Calculated results with some random noise added

According to approximate HSE06, B on Si's site next to F on C's site in 4H-SiC (P63mc) has a binding energy (positive if they attract) (B_Si(-1) + F_C(+3) → B_Si–F_C(+2)) of 3.07 eV.

At the approximate HSE06 level, a complex of Cl at a site normally held by O and Ca occupying one Ga site at nearest-neighbour separation in β-Ga2O3 (C2/m) shows a binding energy of the neutral pair of 3.68 eV.

At the approximate HSE06 level, the +1 state of K interstitial in GaP (F-43m) (zinc-blende) shows a migration barrier (in all three dimensions) of 1.44 eV.

At the approximate HSE06 level, the F_O-O_i complex in HfZrO4 (Pc) (an ordered alloy) (remark: F_O–O_i(-1) has rearranged away from the named sites) shows a complex binding energy, F_O(+1) + O_i(-2) → F_O–O_i(-1) of 0.55 eV.